# Neural-network predictions for known or invented materials

formula, space group, method, hole mass [m_e]
C10H12F6NO2As, "P-1, triclinic", ML-r2SCAN+rVV10, 10.7
BiN4O10, "P21/m, monoclinic", ML-r2SCAN+rVV10, 5.0